| crystal | symmetry | case | method | remark | result |
|---|---|---|---|---|---|
| Fe₄Co₈Cu₃Ni₃ | No. 140 | (1 0 1) slab | ML-r²SCAN | - | adsorption energy of O by r2SCAN -0.63 eV |
| Zn₅TeSe₄ | No. 119 | - | ML-r²SCAN | - | static dielectric constant 9.8 |
| W(110) on LiNbO3(11−20) (lithium niobate structure) | - | - | ML-r2SCAN+rVV10 with HSE06 band edges | - | electron barrier 0.92 eV |
| melt-quenched amorphous Te-Ta-Ag-Sb (15 at.% Ta, 13 at.% Ag and 10 at.% Sb, balance Te) | - | - | ML-r2SCAN+rVV10 | a learned potential made the glass | Young's modulus 30.5 GPa |
| melt-quenched amorphous Hf-In-O (cation ratio Hf:In = 64:36) | - | - | ML-r2SCAN+rVV10 | a learned potential made the glass | density 8.57 g/cm³ |
| Ti₃Zn₂AgAu₁₂ | No. 1 | (0 2 1̄) slab | ML-r²SCAN | - | work function 4.68 eV |
| interface of Al₀.₁₂₅Ga₀.₈₇₅As₀.₆₂₅Sb₀.₃₇₅ with AlAs₁₋ₓSbₓ (x = 0.875), coherently strained to (001)-oriented InAs | - | - | ML-HSE06 + SOC | this method failed a lab check | electron barrier from the first layer into the second 0.82 eV |
| C₇H₆Cl₂OS | No. 19 | - | ML-r2SCAN+rVV10 | - | estimated band gap 3.62 eV |
| BaNiO₃ | No. 194 | aluminum at the nickel position, in the growth environment that most promotes this defect | ML-r2SCAN with HSE06 band edges | further charges may be stable | formation energy with Fermi level in mid gap 0.98 eV |
| Ta(100)/SnO monolayer junction | - | - | ML-r2SCAN+rVV10 | - | unrelaxed work of separation 2.40 J/m² |
| Co₃P₄WAu₃ | No. 162 | (21̄1̄2) slab | ML-r²SCAN | - | surface energy 1.09 J/m² |
| PuTl₃Zn₃CuBr₁₅ | No. 2 | - | ML-r2SCAN+rVV10 | - | hole mass 6.1 m_e |
| amorphous Nd0.8Ta0.2O1.7 on GaN | - | - | ML-r2SCAN with hybrid band edges | a learned potential made the glass; this method failed a lab check; 4f levels left out | electron barrier 1.64 eV |
| TiO₂ | No. 14 | hydrogen at an interstitial site | ML-HSE06 | further charges may be stable | transition level above valence band (+1/0) 3.34 eV |
| Mg15HfCdSi15As24P8 | P1 | - | ML-r2SCANh | - | estimated band gap 2.01 eV |
| GdSBr | No. 14 | (1 0 0) slab, from the bulk band edges | ML-HSE06 | - | ionization potential 7.34 eV |